{"compound": "Sr2GeO4", "space_group": "Pc", "system": "temperature: 300", "method": "ML-DFT-r2SCAN", "r2SCAN-BTE orientationally averaged lattice thermal conductivity at 300 K in the isotopically pure limit [W m-1 K-1]": 1.3}
{"compound": "scandium fluoride (110)/titanium dioxide (101) [P4_2/mnm] interface", "method": "ML-r²SCAN+rVV10", "remark": "this method failed a lab check", "ideal work of separation (W_sep) [J m⁻²]": 1.6}
{"compound": "In3 Li1 S3(101) slab", "space_group": "Pnnm", "method": "ML-r²SCAN+rVV10", "surface energy σ [J m⁻²]": 0.5}
{"compound": "Ga1 Si1 Y3", "space_group": "Cmmm", "method": "ML-DFT-r2SCAN", "plasma energy [eV]": 1.9}
{"compound": "amorphous Al0.72Lu0.19Hf0.09O1.55", "method": "ML-DFT-r2SCAN", "remark": "a learned potential made the glass", "static dielectric constant ε0": 11}
{"compound": "Ag9 Bi1 Ga1 S2 Te6(001) slab", "space_group": "I-4", "method": "ML-r²SCAN+rVV10", "surface energy σ [J m⁻²]": 0.4}
{"compound": "Ni2 O16 P4 Sr2 Zn1", "space_group": "P1", "method": "ML-r²SCAN+U", "estimated Eg [eV]": 0.3}
{"compound": "Co1 Ni2 Pt9", "space_group": "P4/mmm", "method": "ML-DFT-r2SCAN", "K0 [GPa]": 250}